Estimates for ideal, clean interfaces

Calculations on P-6m2 TaN(11-20) on Fd-3m LaNi2(111) with ML-predicted r²SCAN+rVV10 yield a work of separation of 3.36 J/m².

With ML-predicted r²SCAN+rVV10, we obtain for zircon TbVO4(100) covered by tetragonal CuBSe2(101) a work of separation of 0.63 J/m².

With ML-predicted r²SCAN+rVV10, we obtain for hexagonal Zr(10-10) covered by hexagonal WC(11-20) a work of separation of 5.66 J/m².

Calculations on trigonal TiTe2(0001) covered by monoclinic TaTe2(20-1) with ML-predicted r²SCAN+rVV10 yield a work of separation of 0.36 J/m².

With ML-predicted r²SCAN+rVV10, we obtain for tetragonal VNi3(112) covered by hexagonal Zr(0001) a work of separation of 4.63 J/m².

With ML-predicted r²SCAN+rVV10, we obtain for Imm2 Cu2SnTe3(121) on P-6m2 WN(0001) a work of separation of 2.42 J/m².

With ML-predicted r²SCAN+rVV10, we obtain for rhombohedral RbLuSe2(10-14) covered by tetragonal YSi2(103) (remark: this method failed a lab check: work of separation) a work of separation of 0.73 J/m².

With ML-predicted r²SCAN+rVV10, we obtain for tetragonal VNi3(112) covered by cubic TiIr3(110) a work of separation of 5 J/m².

With ML-predicted r²SCAN+rVV10, we obtain for P6/mmm HfB2(0001) on P-3m1 PtTe2(0001) a work of separation of 2.42 J/m².

With ML-predicted r²SCAN+rVV10, we obtain for Fm-3m Na2S(111) on P-3m1 ThCu2P2(0001) a work of separation of 0.49 J/m².

With ML-predicted r²SCAN+rVV10, we obtain for cubic ScAl3(100) covered by full-Heusler Co2FeAl(111) a work of separation of 4.06 J/m².

Calculations on hexagonal V2AlC(0001) covered by tetragonal MoO2(101) with ML-predicted r²SCAN+rVV10 yield a work of separation of 4.13 J/m².